Surrogate-model predictions for possibly hypothetical materials.

(100) FrSrHgSb surface (I-42m) by ML-DFT-r2SCAN => ionization potential 3.1 eV
Sr0.5Pb0.5Hf0.5Ti0.5O3/BaSn0.5Ge0.5O3 on LaAl0.5Y0.5O3(001) by an ML model of a dielectric-dependent hybrid + SOC (remark: this method failed a lab check) => electron barrier from the first layer into the second layer -2.4 eV